1. NpP2BrO8 (P-1, #2): ML-GW (G0W0@r2SCAN) predicted band-gap energy 2.34 eV
2. ZnO(10-10)/V5Si3 interface: ML-r²SCAN areal energy density of the interface 1.49 J m⁻²
3. Ta16TiBa7O48 (P-31m, #162): ML-HSE predicted band-gap energy 2.57 eV
4. HgBeO2 (P21), (10-1) surface: ML-r²SCAN IP 6.42 eV
5. Th2Se5 (Pbcn), Gd on Th's site: an ML model of the study of a defect (r2SCAN, against HSE06's band edges) (remark: further charges may be stable) defect formation energy E_f (E_F at midgap, most favorable chemical potentials) -0.30 eV
6. MoNi2Te4 (I-42m, #121): ML-r2SCAN+rVV10 (remark: without LO-TO splitting) highest-frequency Γ mode without LO–TO splitting 277 cm^-1
7. Li2O(111) (antifluorite type)–Ir(111) interface: ML-r2SCAN+rVV10 with HSE06 band edges Schottky barrier to the conduction band 5.47 eV
8. ReCuAl3Br6Cl7 (C2, #5): ML-r2SCAN+rVV10 m_h* 14.9 mₑ
9. PtAgLu2 (Fm-3m, #225): ML-r²SCAN shear modulus G 37.0 GPa
10. C2H5NaO6P2Zn (P21/c, #14), S replacing O (SO): ML-HSE (remark: further charges may be stable) (+/0) charge transition level above the VBM 0.77 eV
11. Pt3Os on amorphous HfO2: ML-r²SCAN (remark: a learned potential made the glass) ideal work of separation with unrelaxed surfaces 1.60 J m⁻²
12. film of Bi0.9Hf0.1O0.94N0.4 on GaN: ML-r2SCAN with hybrid band edges (remark: a learned potential made the glass; this method failed a lab check) CBO (barrier for electrons) -0.07 eV
13. a-Te0.44Si0.36Ga0.2: ML-r2SCAN+rVV10 (remark: a learned potential made the glass) density (d) 4.46 g/cm^3
14. ZrRb2As2 (Ibam, #72): ML-HSE predicted band-gap energy 1.22 eV
15. amorphous In42Zn22Sn21Mg15 oxide: ML-r²SCAN (remark: a learned potential made the glass) static dielectric constant 14.8
16. glassy MgAlSiOx (Mg:Al:Si = 70:22:8): ML-r²SCAN (remark: a learned potential made the glass) predicted E_gap (incl. tail states) 3.61 eV